According to ML-r²SCAN+rVV10, a gold(111)/gallium phosphate (01−12) stack (remark: this method failed a lab check) has a W_adh (upper limit 2 × metal surface energy) of 0.55 J m⁻². According to ML-r2SCAN, Li4Mg(NH2)6 (C2221) has an absolute value of the hydrostatic piezoelectric charge coefficient of 0.00 pC/N. At the ML-r²SCAN+rVV10 level, AgCuPS4 (I-4) shows a reflectance at 450 nm of 18.0 %. At the ML-r2SCAN level, Pd4Co2Pt5 (C2/m) shows an elastic tensor component C66 of 92.0 GPa.